README: all listed values are machine-learned estimates of what the stated method would give and should not be cited as calculations or measurements. Some random noise has been added.

The ML-estimated HSE06 functional places the defect-pair binding energy (all species neutral, positive for attraction) for Sc at a site normally held by Si as a nearest neighbour of a single H interstitial in silicon at 2.13 eV.
Checked the ML-estimated HSE06 defect-pair binding energy (all species neutral, positive for attraction) for a single Cd atom replacing Ge and P substituting for Si on neighbouring sites in SiGe (F-43m) and got about 2.0 eV.
Here the pairwise binding energy for interstitial Al directly beside Mg at a site normally held by Ge in Ge (remark: all defects neutral) is given by ML-estimated HSE06 as 2.20 eV.
In this work, the attachment energy (one extra neutral interstitial joining a neutral cluster, positive if bound) for an interstitial S atom bound to the dopant-decorated vacancy Sb3V in germanium at the ML-estimated HSE06 level is 1.1 eV.
For one Ag atom in an interstitial position attached to a dopant-vacancy complex of composition Be3V in silicon, the ML-estimated HSE06 trap binding energy (last interstitial only, all species neutral, positive if trapped) is about 3.67 eV.
Evaluating the interstitial binding energy (relative to the existing neutral cluster and a distant neutral interstitial, positive if bound) for the Ag interstitial added to the vacancy-dopant cluster Al4V in silicon with ML-estimated HSE06 gives about 2.7 eV.
Next is a pair of adjacent defects in Si (Fd-3m) comprising Sn substituting for Si and Mo on the Si sublattice, where ML-estimated HSE06 puts the binding energy (separated minus paired, all defects neutral) at 0.7 eV.
We consider silicon with a substitutional Fe atom sitting right next to interstitial Cl, for which the ML-estimated HSE06 neutral-state binding energy is about 1.0 eV.
If you need the total vacancy-dopant binding energy for the Sn2SV complex in silicon (remark: all defects neutral), ML-estimated HSE06 gives 4.54 eV.
The trap binding energy (last interstitial only, all species neutral, positive if trapped) obtained with ML-estimated HSE06 for the Zr interstitial attached to the Se3V complex in silicon is about 1.9 eV.
